Machine-learning estimates for materials that may not exist (not simulated directly)

With ML-r2SCAN+rVV10 with HSE06 band edges, we obtain for P2₁2₁2₁ GeF₂(011) on a P4mm BaTiO₃(100) substrate a valence offset (film less substrate) of 0.77 eV.
Calculations on Cm ScAl₃N₄(010) [wurtzite (11-20)] on a Pnma SrZnO₂(101) substrate with ML-r2SCAN+rVV10 with HSE06 band edges yield a valence offset (film less substrate) of 0.74 eV.
With ML-r2SCAN+rVV10 with HSE06 band edges, we obtain for Pnma SrHfO₃(001) on a P4/nmm BiOI(001) substrate a valence offset (film less substrate) of -0.08 eV.
With ML-r2SCAN+rVV10 with HSE06 band edges, we obtain for P2/c ScTaO₄(110) on an I4₁/amd ZrSiO₄(110) substrate a valence offset (film less substrate) of 0.51 eV.
Calculations on P6₃mc ZnO(10-10) on a R-3 NaBiO₃(0001) substrate with ML-r2SCAN+rVV10 with HSE06 band edges yield a valence offset (film less substrate) of 1.79 eV.
Calculations on Pnma PrScO₃(001) on a F-43m Li₂AgSb(110) substrate with ML-r2SCAN+rVV10 with HSE06 band edges (remark: 4f levels left out) yield a valence offset (film less substrate) of -4.03 eV.
Calculations on I-42d AgInS₂(101) on a F-43m ScNiSb(110) substrate with ML-r2SCAN+rVV10 with HSE06 band edges yield a valence offset (film less substrate) of -1.23 eV.
Calculations on P-4m2 InGaP2(100) [zincblende (110)] on I4/mmm Ca4P2O(110) with ML-r2SCAN+rVV10 with HSE06 band edges yield a valence offset (film less substrate) of -0.27 eV.
Calculations on Pcca BiGaO₃(001) on a P-62m CaP(10-10) substrate with ML-r2SCAN+rVV10 with HSE06 band edges yield a valence offset (film less substrate) of -2.24 eV.
Calculations on I4/mmm Sr₂ZnN₂(110) on an I-42d CuGaS₂(101) substrate with ML-r2SCAN+rVV10 with HSE06 band edges yield a valence offset (film less substrate) of -0.21 eV.
Calculations on P21/c SrNb2O6(010) on Fm-3m LuN(100) with ML-r2SCAN+rVV10 with HSE06 band edges yield a valence offset (film less substrate) of -3.26 eV.
Calculations on C2/m ZnV₂O₆(10-1) on a R-3m B(01-12) substrate with ML-r2SCAN+rVV10 with HSE06 band edges yield a valence offset (film less substrate) of -2.77 eV.
Calculations on I-4 ZnAl₂Te₄(001) on a R3m InSe(0001) substrate, fit 2 with ML-r2SCAN+rVV10 with HSE06 band edges yield a valence offset (film less substrate) of 0.66 eV.
Calculations on P-3m1 Sm₂O₂Se(01-11) on a Fd-3m Si(111) substrate with ML-r2SCAN+rVV10 with HSE06 band edges (remark: 4f levels left out) yield a valence offset (film less substrate) of -1.54 eV.
With ML-r2SCAN+rVV10 with HSE06 band edges, we obtain for R-3m LiCoO₂(10-14) on an I-42d CdSiAs₂(110) substrate a valence offset (film less substrate) of -1.73 eV.
With ML-r2SCAN+rVV10 with HSE06 band edges, we obtain for I4/mmm Rb₂CaH₄(001) on an I4/mmm Ca₄P₂O(001) substrate a valence offset (film less substrate) of -2.32 eV.
Calculations on P-4m2 InGaAs₂(112) [zincblende (110)] on an I4/mmm Sr₂TiO₄(001) substrate with ML-r2SCAN+rVV10 with HSE06 band edges yield a valence offset (film less substrate) of 2.61 eV.
With ML-r2SCAN+rVV10 with HSE06 band edges, we obtain for Fm-3m Na₂Se(110) on a Fd-3m ZnAl₂S₄(111) substrate a valence offset (film less substrate) of 0.25 eV.
With ML-r2SCAN+rVV10 with HSE06 band edges, we obtain for P2₁/c As₂Se₃(010) on an Ia-3 Gd₂O₃(110) substrate (remark: 4f levels left out) a valence offset (film less substrate) of 1.24 eV.
Calculations on R-3m NaRhO₂(0001) on a P6₃/mmc MoTe₂(0001) substrate with ML-r2SCAN+rVV10 with HSE06 band edges yield a valence offset (film less substrate) of -0.18 eV.
Calculations on P212121 KAs(001) on Fm-3m Na2S(110) with ML-r2SCAN+rVV10 with HSE06 band edges yield a valence offset (film less substrate) of 2.58 eV.
With ML-r2SCAN+rVV10 with HSE06 band edges, we obtain for Fm-3m Na₂Se(111) on a R-3m RbLuSe₂(10-14) substrate a valence offset (film less substrate) of -0.43 eV.
With ML-r2SCAN+rVV10 with HSE06 band edges, we obtain for P6₃/m Si₃N₄(11-20) on a Pm-3m BaSnO₃(100) substrate, fit 3 a valence offset (film less substrate) of 0.92 eV.
With ML-r2SCAN+rVV10 with HSE06 band edges, we obtain for P21/m PbTi3O7(100) on C2/c Ta2O5(100), fit 3 a valence offset (film less substrate) of 1.58 eV.
With ML-r2SCAN+rVV10 with HSE06 band edges, we obtain for F-43m BeSe(110) on a Fm-3m CaS(100) substrate a valence offset (film less substrate) of 0.04 eV.
With ML-r2SCAN+rVV10 with HSE06 band edges, we obtain for Pnma LaFeO₃(100) on a P4₂/mnm SnO₂(100) substrate a valence offset (film less substrate) of 0.93 eV.
With ML-r2SCAN+rVV10 with HSE06 band edges, we obtain for P3₁21 GaPO₄(10-10) on a P3₁21 Se(10-10) substrate a valence offset (film less substrate) of -4.62 eV.
Calculations on R-3m SrCN₂(01-12) on a Fd-3m Si(100) substrate, fit 2 with ML-r2SCAN+rVV10 with HSE06 band edges yield a valence offset (film less substrate) of -2.59 eV.
Calculations on P63/mmc K3P(0001) on Cmc21 Si2N2O(110), fit 2 with ML-r2SCAN+rVV10 with HSE06 band edges yield a valence offset (film less substrate) of 2.96 eV.
Calculations on I-42d CuAlSe₂(101) on a P6₃/mmc SrIn₂P₂(0001) substrate with ML-r2SCAN+rVV10 with HSE06 band edges yield a valence offset (film less substrate) of -0.98 eV.
Calculations on P-3m1 Ba₅Ta₄O₁₅(0001) on a F-43m BeTe(100) substrate with ML-r2SCAN+rVV10 with HSE06 band edges yield a valence offset (film less substrate) of -3.57 eV.
With ML-r2SCAN+rVV10 with HSE06 band edges, we obtain for Ia-3 Dy2O3(110) on I4/mmm SrO2(001) (remark: 4f levels left out) a valence offset (film less substrate) of -0.30 eV.